Compound & Space group & System & Functional & Remark & Result \\
\hline
BaB4N5H & #14 & - & ML-r²SCAN & - & elastic shear modulus 38.8 GPa \\
Mn2FeSnO6 (manganese iron tin oxide) & #1 & - & ML-r²SCAN+U and HSE06 & - & static dielectric constant 16.6 \\
crystalline WZrC2 on amorphous HfO2 & - & - & ML-r²SCAN & a learned potential made the glass & ideal work of separation with unrelaxed surfaces 1.85 J/m2 \\
Sc2OsRh & Fm-3m & (211) surface & ML-r²SCAN+rVV10 & - & work function φ 3.69 eV \\
Fm-3m Cu(111) on Pmn21 Cu3PSe4(110) & - & - & ML-r²SCAN+rVV10 & this method failed a lab check & work of separation (WoS) 1.30 J/m2 \\
CrH2F2 & #12 & - & ML-r²SCAN+U+rVV10 and HSE06 & - & static dielectric constant 4.55 \\
AsAgIrO6 & Pc & - & ML-r²SCAN & - & conduction-band effective mass 1.96 m_0 \\
a-Si0.82Zr0.12B0.06O1.97 & - & - & ML-r²SCAN & a learned potential made the glass & static k value 4.65 \\
a-Hf0.47Si0.24Mg0.18Al0.11O1.765 & - & - & ML-r²SCAN with HSE06's shift & a learned potential made the glass; this method failed a lab check & estimated Tauc optical gap 5.85 eV \\
cubic LuRh2(100)/cubic Cu3VS4(100) & - & - & ML-r²SCAN+rVV10 with HSE06 band edges & this method failed a lab check & electron Schottky barrier 0.64 eV \\
B-terminated CuAl2-type Ta2B(001) covered by Ni(001) & - & - & ML-r²SCAN+rVV10 & this method failed a lab check & interfacial cleavage energy 5.20 J/m2 \\
Cr & #223 & dilute Mn dopant & ML-r²SCAN & - & solution energy E_sol (elemental solute reference) 0.53 eV \\
body-centered tetragonal In(001)/trigonal HfS2(0001) & - & - & ML-r²SCAN+rVV10 with HSE06 band edges & this method failed a lab check & electron Schottky barrier 0.24 eV \\
InAl3Sb4 & P-43m & Si on Al's site & an ML model of the study of a defect (r²SCAN+rVV10, against HSE06's band edges) & further charges may be stable & defect formation energy (DFE) with EF at the center of the band gap, under defect-favoring growth conditions 0.85 eV \\
Mn2GeO4 & #122 & Ge hopping between interstitial positions, ion charge: 2, path: the easiest & ML-r²SCAN on a learned potential's paths & - & migration energy ΔEm 0.84 eV \\
KNa2SrFeHf3Si4O18 & P1 & - & ML-HSE06, on the structure from r²SCAN+U & - & high-frequency relative permittivity 3.03 \\
Al3Sc(111) on Ti2N(111) (anti-rutile structure) & - & - & ML-r²SCAN+rVV10 & this method failed a lab check & interfacial cleavage energy 2.43 J/m2 \\
Ca2Ta2O7 (calcium tantalum oxide) & #36 & (010) surface plane, from the bulk band edges & ML-HSE06 & - & VBM depth below vacuum 7.72 eV \\
a-S17Te83 & - & - & ML-HSE06 & a learned potential made the glass & estimated band gap excluding tail states 1.18 eV \\
a-TaAlOxNy (Ta:Al = 56:44, O:N = 91:9) & - & - & ML-r²SCAN & a learned potential made the glass & per-atom formation energy -2.80 eV per atom \\
M′-fergusonite-type YTaO4(−111) covered by Mo(110) & - & - & ML-r²SCAN+rVV10 with HSE06 band edges & - & electron Schottky barrier 1.55 eV \\
AlSb2Te & #123 & - & ML-r²SCAN+rVV10 & - & ΔEf -0.03 eV per atom \\
a-Hf15Se85 & - & - & ML-r²SCAN+rVV10 & a learned potential made the glass & E 18.6 GPa \\
amorphous Zn40Ba32Sn17Ge11 oxide & - & - & ML-r²SCAN+rVV10 & a learned potential made the glass & energy of formation ΔEf -2.10 eV per atom \\